Provenance: each value below was estimated by a machine-learned model emulating the named method, and none was calculated or measured. Some random noise has been added.

The surrogate HSE06 hybrid DFT value of the Eb (neutral pair from neutral constituents, positive means attraction) for As on O's site next to interstitial H in ZrSiO4 (I41/amd) is about 3.4 eV.
Modelling Mo on Zn's site next to Te on O's site in wurtzite ZnO (P63mc) with surrogate HSE06 hybrid DFT, one finds that the binding energy (positive if they attract) (between neutral defects) is 0.10 eV.
The binding energy (separated minus paired, all defects neutral) obtained with surrogate HSE06 hybrid DFT for bismuth occupying one S site directly beside an extra tungsten atom on the monolayer in 1L WS2 is 1.4 eV.
Q: What is the surrogate HSE06 hybrid DFT pair binding energy (> 0 is attractive) for neutral defects for a nearest-neighbor C_{i}–Hf_{i} pair in 2H-WSe2? A: about 2.2 eV.
At the surrogate HSE06 hybrid DFT level, the binding energy (positive if they attract) (between neutral defects) for the H–As complex ($\mathrm{H_{O}}$–$\mathrm{As_{O}}$) in beta-gallium(III) oxide (No. 12) is 0.1 eV.
Surrogate HSE06 hybrid DFT | Au on Ga's site next to Ba on Ga's site in CuAu-I ordered InGaAs2 (P-4m2, an ordered alloy) | association energy (isolated defects minus complex) for neutral defects | about 0.4 eV
Entry for Ga on Zn's site next to Ge on Zn's site in zinc-blende ZnSe (F-43m): surrogate HSE06 hybrid DFT E_b (neutral defects, > 0 is attractive) = about 0.9 eV.
The surrogate HSE06 hybrid DFT number for the E_bind (positive means attraction) for neutral defects of the vacancy-N pair (Vac_O–N_i) in InGaZnO4 (P2/m, alloy in an ordered configuration) is 4.5 eV.
At the surrogate HSE06 hybrid DFT level, the binding energy of the complex for neutral defects (positive if bound) for a complex of Fe in an interstitial position and a substitutional Hf atom (Fe_i–Hf_C) in carbon (Fd-3m) is 3.4 eV.
For the binding energy (drop in energy from two distant neutral defects to one neutral pair) for a single gold adatom in the first coordination shell of a single Se vacancy in 1L WSe2, the surrogate HSE06 hybrid DFT value is 2.61 eV.
Within the surrogate HSE06 hybrid DFT approximation, the binding energy Eb (> 0 is attractive) for neutral defects for a Se-for-O substitution neighboring a Bi-for-Al substitution in theta-aluminum oxide takes the value 0.2 eV.
The binding energy E$_{b}$ (> 0 is attractive) for neutral defects for the iron-chromium pair (Fe$_{i}$–Cr$_{i}$) in sinoite (Si$_{2}$N$_{2}$O), according to surrogate HSE06 hybrid DFT, is 3.0 eV.
Evaluating the association energy for neutral defects (> 0 is attractive) for interstitial Pd next to interstitial Ta in CuAu-I ordered InGaAs2 (P-4m2, an ordered alloy) with surrogate HSE06 hybrid DFT gives 1.0 eV.
For a pair made of substitutional S on the Se site and substitutional Y on the Zn site (S(Se)–Y(Zn)) in zinc-blende ZnSe, we find the surrogate HSE06 hybrid DFT binding energy (positive if they attract) (between neutral defects) to be about 1.29 eV.
